crystal & symmetry & functional & formation energy [eV per atom] \\
\hline
RbScAl4CSSe5 & Cm & ML-r2SCAN+rVV10 & -1.20 \\
F5 Li2 Mg1 & C2/c & ML-HSE06 hybrid DFT & -2.97 \\
Be1 Li2 Nb4 O8 & R$\bar{3}$m & ML-r2SCAN meta-GGA & -2.58 \\
Al1 Ca16 O48 V15 & P$\bar{1}$ & ML-r2SCAN+U & -2.96 \\
Ag1 Al4 Sb3 Sr2 & P3m1 & ML-r2SCAN meta-GGA & -0.46 \\
As8 Ba8 Cu1 F8 Zn7 & I$\bar{4}$m2 & ML-r2SCANh & -2.12 \\
NbSe2S & P21/m & ML-r2SCAN+rVV10 & -0.86 \\
Ag1 S2 Tl3 & C2/m & ML-r2SCAN meta-GGA & -0.33 \\
S1 Se1 & P6$_{3}$/mmc & ML-r2SCAN+rVV10 & 0.15 \\
Hf2 N4 Sn1 & Imma & ML-r2SCAN meta-GGA & -1.21 \\
Ti2Si3GeO12 & P-31m & ML-r2SCAN+U & -2.88 \\
B3 Be3 In1 W1 & Cm & ML-r2SCAN meta-GGA & -0.09 \\